Surrogate-model predictions

ML-estimated HSE06 gives the Be_Hf-Sr_Hf pair in monoclinic HfO2 [P21/c] an energy released by the reaction Be_Hf(0) + Sr_Hf(-1) → Be_Hf–Sr_Hf(-1) of 2.15 eV.
ML-predicted HSE06 predicts that the Co_i defect and a single Be atom replacing C side by side in 4H-SiC [P63mc] has a binding energy (positive if they attract) (Be_C(-1) + Co_i(+1) → Be_C–Co_i(0)) of 2.35 eV.
ML-predicted HSE06 predicts that P occupying one Si site next to a single Fe atom replacing Si in alpha-quartz SiO2 [P3221] has an energy released by the reaction Fe_Si(-1) + P_Si(-1) → Fe_Si–P_Si(-2) of -0.04 eV.
ML-estimated HSE06 gives As on Si's site next to interstitial vanadium (V, which isn't a vacancy) in diamond cubic Si [Fd-3m] a pairing energy (positive = bound) for neutral pair from neutral constituents of 0.49 eV.
estimated HSE06 predicts that a single Si atom replacing Al and the Mn interstitial side by side in α-Al2O3 [R-3c] has a pair binding energy for a Fermi level at the conduction band's bottom of 1.3 eV.
surrogate HSE06 gives a complex of a S_N substitution and interstitial Li in wurtzite GaN a pair binding energy for a Fermi level at the valence band's top of -0.42 eV.
estimated HSE06 predicts that F on O's site next to interstitial Be in baddeleyite (ZrO2) has a fixed-charge binding energy (q = +3) of -0.36 eV.
estimated HSE06 predicts that the 1NN complex of the Ge-on-Hf substitution with the La-on-Si substitution in zircon-type HfSiO4 has a neutral complex dissociation energy of 1.22 eV.
ML-HSE06 predicts that beryllium on the zirconium site next to an In_Zr substitution in Hf0.5Zr0.5O2 in hafnia's polar orthorhombic form, with Hf and Zr in alternate (001) planes has a defect-pair binding energy for Be_Zr(+1) + In_Zr(0) → Be_Zr–In_Zr(+1) of 1.18 eV.
ML-HSE06 gives a nearest-neighbor pair of Zr on the Ge site and a Bi atom occupying a Ge site in germanium a binding energy with pair and constituents neutral of 0.12 eV.
ML-estimated HSE06 gives a Cd_Zn substitution paired with Re substituting for Zn in wurtzite ZnO a binding energy (positive if they attract) (Cd_Zn(0) + Re_Zn(+3) → Cd_Zn–Re_Zn(+3)) of 0.09 eV.
ML-estimated HSE06 gives the 1NN complex of substitutional Mn on the Ge site with a vacancy left by a missing O atom in rutile GeO2 a binding energy at E_F = the valence band's top of -0.82 eV.